These calculated values have been blurred a little, so none is exact.

Approximate PBE0 predicts the transition level above valence band (+2/0) for the Zr_Hf–Oᵢ pair in monoclinic HfO₂ to be about 1.38 eV.
As for interstitial Br at the Ge/Si(001) interface (sheet concentration of 0.84×10¹⁴ atoms/cm²), the segregation energy (from the interior of Ge) with approximate DFT-r2SCAN comes out at -0.03 eV.
In the approximate DFT-HSE06 description of the C_Ge–Sb_Ge pair in Ge-I, the binding energy (positive if they attract) (between neutral defects) is about -0.02 eV.
Density functional theory with approximate DFT-HSE06 puts the binding energy (positive if they attract) (B_C(-1) + v_C(0) → B_C–v_C(-1)) for the B_C–V_C pair in 4H-SiC at about 0.8 eV.
For a system consisting of Ga diffusing interstitially in Si₂N₂O (Cmc2₁, orthorhombic, +1 charge state), the approximate DFT-r2SCAN migration barrier (along [0 0 1]) is 0.86 eV.
Entry for vacancy-mediated Sn diffusion on the Ru sublattice in Ru (P6₃/mmc, hcp): approximate DFT-r2SCAN vacancy formation energy = 2.76 eV.
In the approximate DFT-HSE06 description of the B_Si–Ge_Si pair in β-Si₃N₄ (remark: some electrons of B_Si–Ge_Si(-3) may be the host's own), the binding energy (positive if they attract) (B_Si(-1) + Ge_Si(-2) → B_Si–Ge_Si(-3)) is -0.69 eV.
Method: approximate DFT-r2SCAN; property: activation energy of diffusion; structure: vacancy-mediated Pt diffusion on the Co sublattice in Co (P6₃/mmc, hcp); value: about 3.13 eV.
Modelling the O_S–Ta_W pair in 2H-WS₂ (P6₃/mmc) with approximate DFT-HSE06, one finds that the binding energy (positive if they attract) (between neutral defects) is 0.1 eV.
System: a Σ3(112) Rh GB with B inserted in cavity 1; functional: approximate r2SCAN (VASP, on a learned potential's structure, coarse mesh); segregation energy per defect: -1.06 eV.
The short answer is that the approximate DFT-HSE06 metastable transition level below conduction band (+1/0) for the N_O–Fᵢ pair in baddeleyite (ZrO₂) (remark: N_O–F_i(0) can rearrange into a lower defect; N_O–F_i can rearrange into a lower defect) is 4.22 eV.
The approximate r2SCAN (VASP, unrelaxed, k points: 2) prediction for the segregation energy from the bulk of B for Si in plane 3 (site 2, with 2 Ge and 2 Si as neighbours) at a contact of amorphous Ti0.62(Si,Ge)0.38 on Si0.5Ge0.5, sample 1 is about -0.29 eV.
Estimated vacancy formation energy for Au migration by the vacancy mechanism in Cu (Fm-3m, fcc, on Cu's site, paired with a vacancy of Cu) (approximate DFT-r2SCAN): 0.9 eV.
Note that the approximate r2SCAN+rVV10 work of separation for Fm-3m ZrN(100) on Fm-3m PtSn2(111) is 1.16 J/m².
In the case of the Zr_Hf–V_O pair in o-HfO₂ (Pca2₁), the transition level above valence band (-1/-2) from approximate DFT-r2SCAN is about 5.00 eV.
The short answer is that the approximate DFT-r2SCAN upper bound on the migration barrier (in all three dimensions) for vacancy-mediated Ge diffusion on the Zr sublattice in zirconium oxide (ZrO₂) (P2₁/c, monoclinic, -4 charge state) is 3.27 eV.
For the valence offset (film less substrate) for the cubic ZnS(110)/β-Ba₂TiO₄(10-1) heterointerface, the approximate r2SCAN+rVV10 with HSE06 band edges value is about 1.39 eV.
